Estimates for ideal, clean interfaces

According to ML-r²SCAN+rVV10, the interface between TiN(001) and TaN-terminated tungsten carbide-structured TaN(10−11) (remark: this method has passed no lab check, and failed one on pairs that react) has a work of interfacial separation per unit area of 2.2 J m-2. At the ML-r²SCAN+rVV10 level, the interface between W(110) and B-terminated AlB2(0001) (remark: this method has passed no lab check, and failed one on pairs that react) shows a work of interfacial separation per unit area of 5.1 J m-2. At the ML-r²SCAN+rVV10 level, the interface between Nb(110) and MgWO4(010) (remark: this method failed a lab check: a work of adhesion's change between two substrates) shows a work of interfacial separation per unit area of 1.7 J m-2. According to ML-r²SCAN+rVV10, a hexagonal Mg(10-11)/tetragonal SrS2(001) stack (remark: this method failed a lab check: work of separation) has an interface separation energy of 2.1 J m-2. At the ML-r²SCAN+rVV10 level, a rhombohedral Sb(0001)/orthorhombic Cu3Sn(021) stack shows an interface separation energy of 0.8 J m-2. At the ML-r²SCAN+rVV10 level, a trigonal CaZn2As2(10-11)/trigonal CaI2(0001) stack shows an interface separation energy of 0.2 J m-2. At the ML-r²SCAN+rVV10 level, an orthorhombic PdGe(011)/rutile CoF2(101) stack (remark: this method failed a lab check: work of separation) shows an interface separation energy of 0.6 J m-2. According to ML-r²SCAN+rVV10, a fcc Cu(100)/cubic Ta3Al2C(100) stack has an interface separation energy of 3.6 J m-2.